# Estimates from a network trained on simulations for known or invented materials (not simulated directly)

When a neutral N vacancy in Hf4AuInN2 (P-6m2) (N-rich) is calculated with ML-r²SCAN, the ΔE_f is 4.41 eV.
We ran ML-HSE06 on Al₂InNaTe₄ (I422, tetragonal) and found that its electronic contribution to the dielectric constant is 8.6.
When Nb3Ir3Pt2 (P42/n) is calculated with ML-r²SCAN, the enthalpy of formation is -0.67 eV per atom.
When the (100) surface of BaTiO3 (I4/mcm) (from the bulk band edges) is calculated with ML-r²SCAN, the VBM depth below vacuum is 6.13 eV.
When Ni₅Ra₆O₁₅ (R32, rhombohedral) is calculated with ML-r2SCAN+U, the predicted energy band gap is 1.26 eV.
We ran an ML model of the study of adsorption in HSE06 (starting from r2SCAN's structures) on the HfCa₃As₂Se₂ (010) surface (Cmmm, orthorhombic) and found that its HSE06-calculated fluorine adsorption energy ΔE_F is -0.52 eV.
When Ca6As2H (P21/c) is calculated with ML-PBEsol, the enthalpy of formation is -0.73 eV per atom.
When the TiN(001)/Ta₂O₅(100) interface is calculated with ML-r2SCAN+rVV10 with HSE06 band edges, the n-type Schottky barrier height is 0.46 eV.